A fitted model's guesses (not first-principles results).

| Crystal | Space group | System | Theory | Remark | Result |
|---|---|---|---|---|---|
| double-layer PbAs₂Se₄ | - | - | ML-r2SCAN+rVV10 | this method failed a lab check | work of separation W_sep 0.323 J/m² |
| BaLu2O4 | Pnma | F on O's site, in the growth that favours it most | ML-r2SCAN with HSE06 band edges | further charges may be stable | formation energy with the Fermi level at midgap -0.95 eV |
| LaNiSb₂ | Cmcm, no. 63 | - | ML-r²SCAN | - | bulk modulus B_0 79 GPa |
| Li₃AgS₂ | Ibam, no. 72 | for T = 300 K | ML-r²SCAN | - | lattice contribution to thermal conductivity in the isotopically pure limit 2.73 W m⁻¹ K⁻¹ |
| Sr₂Ni(PO₄)₂ | P2₁/c, no. 14 | - | ML-r2SCAN+U | without LO-TO splitting | ω_max(Γ) 1150 1/cm |
| tetragonal La₂Pd₂O₅(110)/orthorhombic RuP₂(010) | - | - | ML-r2SCAN+rVV10 with HSE06 band edges | - | valence band discontinuity ΔE_v (positive if higher in La₂Pd₂O₅) -0.58 eV |
| GaAs/In₀.₀₆₂₅Al₀.₃₁₂₅Ga₀.₆₂₅As₀.₅P₀.₅ heterojunction on a (001) GaAs substrate | - | - | ML-HSE06 with spin–orbit coupling | this method failed a lab check | conduction band discontinuity ΔE_c (positive if higher in In₀.₀₆₂₅Al₀.₃₁₂₅Ga₀.₆₂₅As₀.₅P₀.₅) 0.25 eV |
| Ca₂CoPS₆ | P2₁/c, no. 14 | - | ML-r2SCAN+U and HSE06 | - | static dielectric constant ε_0 12.2 |